Estimated by a model fitted to DFT

hafnon (HfSiO₄), C_O-W_Hf associate / surrogate HSE06 / pair binding energy for C_O′′ + W_Hf′′ -> (C_O–W_Hf)′′′′ (positive means attraction): -0.35 eV
monoclinic HfO2 [P21/c], vacancy of Hf next to interstitial Cr / ML-HSE06 / pair binding energy for Vac_Hf′′′′ + Crᵢ• -> (Vac_Hf–Crᵢ)′′′ (positive means attraction): 3.23 eV